This document contains no calculations or measurements, only machine-learned estimates of what each named method would give. Some random noise has been added.

Our estimated r2SCAN estimate of the interface segregation energy (lowest-energy interface site minus semiconductor bulk site) for the Mg/Si(111) heterointerface hosting O at an interstitial site (remark: an idealized interface) is -1.68 eV.
We report the estimated HSE06 pair binding energy for a complex of the Ge-on-Si substitution and Co at an interstitial site at nearest-neighbour separation in silicon (remark: all defects neutral) as about 0.30 eV.
For In(101) deposited over Si at a dose of 2.7e14 cm^-2 on Nb-ended 211 MAX-type Nb2AlC(0001) (remark: not checked against measurements), the estimated r2SCAN separation energy per unit area (after relaxation, impurity kept on the side that minimizes the energy) is about 2.4 J/m2.
The estimated r2SCAN data give the relaxed interfacial work of separation for an overlayer of Pt(001) on Fe2P-type Pd2Si(11-21) with 7.5 atoms/nm² of Cr at the buried interface (remark: not checked against measurements) as about 2.90 J/m2.
